Within ML-HSE06+SOC, GaAs1−xSbx (x = 0.75)/InxAl1−xP (x = 0.3125) (substrate: GaSb(001)) (remark: this method failed a lab check) is found to have a hole barrier from the first layer into the second of 0.87 eV.
Si1−xGex (x = 0.53125)/Si1−xGex (x = 0.15625) (substrate: Si0.25Ge0.75(001)) was studied in ML-HSE06+SOC (remark: this method failed a lab check), where its hole barrier from the first layer into the second equals 0.18 eV.